Estimated by a model fitted to DFT

According to estimated r2SCAN+rVV10, the TaN(11-20) [P-62m]/orthorhombic PtGeSe(010) interface (remark: this method failed a lab check: work of separation) has a work of separation of 0.56 J/m². At the estimated r2SCAN+rVV10 level, Pnma Ru2Si(100) on Fd-3m YIr2(110) shows a work of separation of 4.89 J/m². At the estimated r2SCAN+rVV10 level, the orthorhombic Bi2TeO5(100)/rhombohedral NaYS2(10-14) interface shows a work of separation of 0.64 J/m². According to estimated r2SCAN+rVV10, the bcc V(100)/tetragonal CdZnTe2(100) [zincblende (110)] interface (remark: this method failed a lab check: work of separation) has a work of separation of 1.74 J/m². According to estimated r2SCAN+rVV10, the hexagonal Mg(0001)/cubic PbTe(111) interface (remark: this method failed a lab check: work of separation) has a work of separation of 0.52 J/m². According to estimated r2SCAN+rVV10, the trigonal TiTe2(0001)/orthorhombic HfSi(001) interface has a work of separation of 1.23 J/m². At the estimated r2SCAN+rVV10 level, the cubic SrPd2(110)/antifluorite Na2O(110) interface (remark: this method failed a lab check: work of separation) shows a work of separation of 1.47 J/m². At the estimated r2SCAN+rVV10 level, P-3m1 Ag2F(01-11) on Pnma BaBr2(001) (remark: this method failed a lab check: work of separation) shows a work of separation of 0.68 J/m². According to estimated r2SCAN+rVV10, the hexagonal NiAs(10-10)/hexagonal MgB2(10-11) interface has a work of separation of 1.8 J/m². At the estimated r2SCAN+rVV10 level, a film of V(110) on BeO(11−20) (wurtzite structure) (remark: this method failed a lab check: a work of adhesion's change between two substrates) shows a work of separation of 1.52 J/m². At the estimated r2SCAN+rVV10 level, I4/mmm MoSi2(110) on R-3m RbHoO2(10-14) (remark: this method failed a lab check: work of separation) shows a work of separation of 0.89 J/m². According to estimated r2SCAN+rVV10, P63/mmc Ru(10-10) on P6/mmm ScB2(10-11) has a work of separation of 4.43 J/m². At the estimated r2SCAN+rVV10 level, the hcp Lu(10-11)/cubic PbTe(100) interface (remark: this method failed a lab check: work of separation) shows a work of separation of 2.26 J/m². According to estimated r2SCAN+rVV10, the tetragonal MnO2(110)/tetragonal CuAlSe2(101) interface has a work of separation of 1.49 J/m². At the estimated r2SCAN+rVV10 level, the tetragonal Hf2Ge(101)/cubic RbI(100) interface (remark: this method failed a lab check: work of separation) shows a work of separation of 0.53 J/m². According to estimated r2SCAN+rVV10, the cubic CoGa(110)/hexagonal InN(11-20) interface (remark: this method failed a lab check: work of separation) has a work of separation of 1.81 J/m². According to estimated r2SCAN+rVV10, the monoclinic SrAl4O7(110)/zircon-type ZrSiO4(110) interface has a work of separation of 1.83 J/m². At the estimated r2SCAN+rVV10 level, the cubic Mo3Ge(100)/cubic RuSi(110) interface (remark: this method failed a lab check: work of separation) shows a work of separation of 4.26 J/m². At the estimated r2SCAN+rVV10 level, the C40 TaGe2(0001)/tetragonal KInTe2(110) interface (remark: this method failed a lab check: work of separation) shows a work of separation of 1.12 J/m². At the estimated r2SCAN+rVV10 level, the tetragonal ZrAl3(001)/cubic GaSb(100) interface (remark: this method failed a lab check: work of separation) shows a work of separation of 1.62 J/m². According to estimated r2SCAN+rVV10, the hexagonal YB2(10-11)/triclinic Ca2V2O7(001) interface (remark: this method failed a lab check: work of separation) has a work of separation of 1.57 J/m². At the estimated r2SCAN+rVV10 level, the orthorhombic Fe3C(010)/cubic YMg(100) interface shows a work of separation of 2.61 J/m². According to estimated r2SCAN+rVV10, RuAl(110) on Zr-ended Zr2SnC(0001) (211 MAX structure) (remark: this method has passed no lab check, and failed one on pairs that react) has a work of separation of 4.54 J/m². At the estimated r2SCAN+rVV10 level, the tetragonal TiAl3(101)/orthorhombic YGe3(010) interface shows a work of separation of 2.98 J/m².